Estimates, from a fitted model

ML-estimated compression modulus [GPa]
LaNaO2 is 78
B$_{3}$Fe is 236
AlCo$_{4}$SiTi$_{6}$ (space group P6$_{3}$/mmc) is 160
As$_{4}$BrF$_{4}$NO$_{6}$ is 20.9
Pd$_{0.3}$Ru$_{0.7}$GeO$_{4}$ is 190
H$_{7}$PSr is 25.1
CdTeO4 is 119
O$_{2}$P is 25.5
ErAsO4 is 144
CoS$_{3}$Y is 78
In5N4 is 120
Y2HgS4 (space group I-4) is 71
Mn0.8Cu0.2F2 is 85
Cd$_{2}$Si is 63
Ir2NiS5 is 115
InCr3 (space group Pm-3n) is 120
Ni$_{0.84}$Zn$_{0.16}$O is 186
LaCoS3 is 77
La$_{2}$(SO$_{4}$)$_{3}$ (lanthanum sulfate) is 57
Co$_{0.975}$Al$_{0.102}$Ge$_{0.8482}$Si$_{0.0738}$O$_{2.974}$ is 146
CoInNd is 70
Ba$_{0.43}$K$_{0.57}$Fe$_{2}$As$_{2}$ is 55
Ca$_{2}$Ta$_{3}$Zr$_{3}$ is 76
Cs$_{2}$HfBr$_{6}$ (cesium hafnium bromide) is 12.6
HK3(RhO3)2 (space group C2/m) is 48.4
RbV$_{3}$ is 37.8
Mg$_{7}$SSe$_{6}$ is 65
Sm$_{0.98}$Bi$_{1.02}$Ir$_{2}$O$_{7}$ is 184
KOsCl5 is 12.3
Cl$_{6}$InNa$_{3}$ is 18.9
KErMn3F10 is 76
Sc$_{2}$Ga$_{0.56}$Al$_{0.44}$F$_{9}$ is 73